Calculated results with some random noise added

With approximate HSE06, we obtain for the Li_Ga-Mg_Ga pair in wurtzite GaN (remark: the host may rearrange around Li_Ga–Mg_Ga(0)) a 0/-1 charge-state transition energy above the VBM of 0.64 eV.
Calculations on one Ga atom in place of a host Al atom adjacent to the H interstitial in theta-Al2O3 with approximate HSE06 yield a binding energy (Fermi level at the conduction band's bottom) of -0.08 eV.